The following values are all machine-learning estimates of the named functional's results, rather than calculations or measurements. Some random noise has been added.

The ML-estimated r2SCAN result for the segregation energy (minimum dopant energy over interface sites minus its energy within the semiconductor) of substitutional Ga on the Ge site placed at the amorphous Al2Si2O7-on-Ge(001) interface (remark: an idealized interface; a learned potential made the glass) is about -0.8 eV.
The ML-estimated r2SCAN dopant segregation energy (best interface site relative to the semiconductor interior, negative if the interface is preferred) for one B atom in place of a host Ge atom at the buried interface of Hf-covered Ge(001) (remark: an idealized interface) is -0.79 eV.
The short answer is that the ML-estimated r2SCAN segregation energy (best interface site versus semiconductor bulk, negative values favour pile-up) for interstitial Pd at the boundary between Ge(111) and a film of CuSe2 (remark: an idealized interface) is about -1.0 eV.
Checked the ML-estimated r2SCAN dopant segregation energy (best interface site relative to the semiconductor interior, negative if the interface is preferred) for O at an interstitial site at the plane of contact between amorphous Ti0.6Zn0.4O1.6 and SiGe(001) (remark: an idealized interface; a learned potential made the glass) and got about 0.1 eV.
As for the In-on-Si substitution at the interface of Pt5Ga3 on Si(001) (remark: an idealized interface), the segregation energy (final minus initial energy as the dopant leaves the semiconductor interior for the best interface site) with ML-estimated r2SCAN comes out at about -1.3 eV.
Next is an interstitial Ni atom in the interfacial region of amorphous HfO2/Si3Ge(001) (remark: an idealized interface; a learned potential made the glass), where ML-estimated r2SCAN puts the minimum segregation energy (interface minus semiconductor interior, at the most favourable site) at -0.3 eV.
Within ML-estimated r2SCAN, the segregation energy (final minus initial energy as the dopant leaves the semiconductor interior for the best interface site) for the Au interstitial where Pt meets Ge(111) (remark: an idealized interface) comes to -2.6 eV.
The entry for Sb substituting for Si at the interface of Al on SiGe(001) (remark: an idealized interface) records the ML-estimated r2SCAN segregation energy (negative when the best interface site is more stable than a site inside the semiconductor) as about -0.8 eV.
Modelling substitutional Zn on the Si site at the junction of Ir and Si(001) (remark: an idealized interface) with ML-estimated r2SCAN, one finds that the solute segregation energy (energy with the dopant at its preferred interface site less that with it in the semiconductor) is -2.2 eV.
In the case of the ScGa/SiGe(110) interface with one Zn atom in place of a host Si atom (remark: an idealized interface), the minimum segregation energy (interface minus semiconductor interior, at the most favourable site) from ML-estimated r2SCAN is -1.4 eV.
For the Ti_i defect sitting between the Zr5Ge3 film and the SiGe(110) surface (remark: an idealized interface), the segregation energy expected from ML-estimated r2SCAN is -1.7 eV.
The ML-estimated r2SCAN prediction for the interface segregation energy of substitutional Sb at the interface of Si(111) with an overlayer of ErBi (remark: an idealized interface) is -1.43 eV.
Estimated segregation energy (final minus initial energy as the dopant leaves the semiconductor interior for the best interface site) for an interstitial Ni atom located at the SiGe3(001)/amorphous Y0.9Hf0.1O1.55 boundary (remark: an idealized interface; a learned potential made the glass) (ML-estimated r2SCAN): 0.3 eV.
Property: interface segregation energy; system: the HfB2/Si(001) interface with the Ag_i defect (remark: an idealized interface); ML-estimated r2SCAN value: about -1.3 eV.
For one Zn atom in place of a host Si atom placed at the amorphous Y2O3-on-Si(001) interface (remark: an idealized interface; a learned potential made the glass), the interface segregation energy (lowest-energy interface site minus semiconductor bulk site) at the ML-estimated r2SCAN level of theory is about -0.34 eV.
The ML-estimated r2SCAN number for the dopant segregation energy of Mn at an interstitial site where V2B3 meets Si(001) (remark: an idealized interface) is -2.8 eV.
[ML-estimated r2SCAN] The segregation energy per atom (most stable interface position minus a position inside the semiconductor) for a single O interstitial at the interface between NiSi (MnP type) and SiGe(001) (remark: an idealized interface) is about -1.9 eV.
This section concerns a substitutional Ge atom at the interface between WGe2 (MoSi2 type) and Si(111) (remark: an idealized interface), whose interfacial dopant segregation energy in ML-estimated r2SCAN is 0.1 eV.
